Rough figures, taken from calculations and perturbed at random

baddeleyite-type hafnium oxide, Si-N pair (Si_Hf–N_i) by approximate HSE06 (remark: N_i can rearrange into a lower defect) → pair binding energy (isolated defects minus complex) for (Si_Hf-N_i)′ formed from Si_Hf× + N_i′ 1.06 eV
3C-SiC (F-43m), N on C's site next to O on C's site by approximate HSE06 → pair binding energy (isolated defects minus complex) for EF at the VBM -0.77 eV